Estimated by a model fitted to DFT

{"formula": "fluorite-type NiSi2", "case": "Ag_Si-V_Si pair", "xc": "ML-predicted r2SCAN", "diffusion barrier [eV]": 1.79}
{"formula": "hexagonal La2O3", "case": "I_O–V_O pair with charge -1", "xc": "estimated r2SCAN", "long-range migration barrier [eV]": 3.15}
{"formula": "4H-SiC", "case": "1NN complex of Si occupying one C site with interstitial Ni", "xc": "surrogate HSE06", "binding energy of the pair in charge state +1 [eV]": 0.75}
{"formula": "alpha-quartz GeO2", "sg": "P3121", "case": "S substituting for O and Zr at a site normally held by Ge on neighbouring sites", "xc": "ML-estimated HSE06", "remark": "shallow levels aren't counted", "thermodynamic +2/+1 level above the valence band [eV]": 1.67}
{"formula": "α-Al2O3", "case": "interstitial C next to interstitial H", "xc": "ML-estimated HSE06", "remark": "shallow levels aren't counted", "-1/-3 charge-state transition energy above the VBM [eV]": 7.11}
{"formula": "zinc-blende GaAs", "case": "gallium vacancy beside silver at a gallium site", "xc": "ML-estimated HSE06", "remark": "shallow levels aren't counted", "thermodynamic -1/-2 level above the valence band [eV]": 0.63}
{"formula": "alpha-GaN", "case": "Ge on Ga's site next to Zr on Ga's site", "xc": "ML-HSE06", "remark": "shallow levels aren't counted", "transition level above valence band (+2/+1) [eV]": 3.16}
{"formula": "SiGe, ordered as zinc blende (the real alloy is random)", "case": "nearest-neighbor pair of a Sc atom occupying a Ge site and Pt in place of one Si atom", "xc": "ML-estimated HSE06", "remark": "shallow levels aren't counted", "ε(0/-1) above the valence band maximum [eV]": 0.45}
{"formula": "crystalline InGaZnO4, with Ga and Zn ordered in rows", "case": "Be_Ga-Zr_Zn pair", "xc": "ML-HSE06", "remark": "shallow levels aren't counted", "+2/+1 level relative to the VBM [eV]": 0.07}
{"formula": "ZnO", "sg": "P63mc", "case": "Zn-site Mo with an adjacent Zn vacancy carrying total charge 0, wurtzite", "xc": "ML-predicted HSE06", "long-range migration barrier [eV]": 1.99}
{"formula": "m-ZrO₂", "case": "pair made of Fe on the Zr site and the vanadium interstitial", "xc": "estimated HSE06", "remark": "shallow levels aren't counted", "(+1/0) thermodynamic transition level above the valence band edge [eV]": 3.06}
{"formula": "wurtzite AlN", "case": "Hf-on-Al substitution and Fe at a site normally held by Al side by side", "xc": "surrogate HSE06", "complex binding energy for total charge -2 [eV]": 0.57}